However they are worded, all statements below give machine-learned estimates of the named method's results, not calculations or measurements. Some random noise has been added.

Modelling Au on Zn's site next to Hf on In's site in InGaZnO4 (P2/m, an ordered alloy) with surrogate DFT-HSE06, one finds that the binding energy (neutral defects, positive = bound) is 2.3 eV.
As for monolayer MoSe2 with one silicon atom in place of a host Se atom sitting right next to an adsorbed nitrogen atom, the neutral-pair binding energy with surrogate DFT-HSE06 comes out at 2.92 eV.
The surrogate DFT-r2SCAN prediction for the interfacial dopant segregation energy of interstitial scandium at the junction of Ta2B and Si(111) (remark: an idealized interface) is -2.61 eV.
Question: For a single manganese interstitial at the Si(001) face beneath a layer of Nb2O5 (remark: an idealized interface; a learned potential made the glass), what is the segregation energy (energy change on moving the dopant from inside the semiconductor to its most stable interface site) in surrogate DFT-r2SCAN? Answer: about -0.7 eV.
For an extra aluminum atom between lattice sites held at a monovacancy with four Ge substituted in its first shell in diamond cubic Si (Fd$\bar{3}$m), we find the surrogate DFT-HSE06 incremental binding energy (separate cluster and interstitial minus the combined complex, all neutral) to be about 5.93 eV.
For the defect binding energy (pair and separate parts all uncharged, positive means bound) of monolayer MoSe2 with substitutional tellurium on the Se site sitting right next to a single fluorine atom replacing Se, surrogate DFT-HSE06 yields 0.2 eV.
According to surrogate DFT-r2SCAN, the segregation energy (final minus initial energy as the dopant leaves the semiconductor interior for the best interface site) for beryllium on a host lattice site located at the Si(001)/Ag3Sn boundary (remark: an idealized interface) equals -1.5 eV.
Result for the P_Mo substitutional defect and an extra copper atom on the monolayer on neighbouring sites in monolayer MoTe2, surrogate DFT-HSE06 level, binding energy (cost of moving the two defects far apart, all species neutral): 2.8 eV.
The predicted impurity-modified work of separation for Cu(111) on corundum-type Al2O3(11-20) with chlorine at a dose of 2.8e14 cm^-2 trapped beneath the film (remark: not checked against measurements), using surrogate DFT-r2SCAN, is 0.26 J/m^2.
For the solute segregation energy (energy with the dopant at its preferred interface site less that with it in the semiconductor) of aluminum occupying one Si site at the plane of contact between V3Si and Si(110) (remark: an idealized interface), surrogate DFT-r2SCAN yields -1.0 eV.
